Surrogate-model predictions

The first-neighbour pair formed by Ga at a site normally held by Ti and the Mn interstitial in anatase (TiO2) was studied in surrogate HSE06, where its binding energy, neutral complex from neutral partners equals 2.9 eV.
A nearest-neighbor pair of S at an O site and Cu at a Sn site in litharge-type SnO was studied in ML-predicted HSE06, where its complex binding energy for total charge +1 equals 0.69 eV.
The nearest-neighbour pair of Mg occupying one Ga site and Al substituting for Ga in GaSb-I was studied in estimated HSE06, where its binding energy (positive if they attract) (Fermi level at mid-gap) equals -0.01 eV.
Vacancy-assisted Cd on Al sites (with V_Al) in the -3 charge state in Al2O3 (space group R-3c) (corundum) was studied in ML-predicted r2SCAN, where its hopping barrier for long-range diffusion equals 2.49 eV.
A complex of a P_Si substitution and Se on the N site in β-Si3N4 was studied in ML-estimated HSE06 (remark: shallow levels aren't counted), where its depth of the 0/-2 level below the CBM equals 1.34 eV.
Within estimated HSE06, Ag occupying one Sr site with As occupying one Ti site as its nearest neighbour in tetragonal SrTiO3 (space group I4/mcm) is found to have a neutral-state association energy of 2.63 eV.
B on Ga's site next to Re on Ga's site in In0.5Ga0.5As, with In and Ga in alternate (001) planes (the real alloy is mostly random) was studied in surrogate HSE06 (remark: shallow levels aren't counted), where its +1/0 ionization level above the VBM equals 0.44 eV.
Within ML-estimated HSE06, a complex of an extra K atom between lattice sites and one Li atom in an interstitial position at nearest-neighbour separation in monoclinic Ga2O3 is found to have a binding energy of the pair in charge state +2 of -0.19 eV.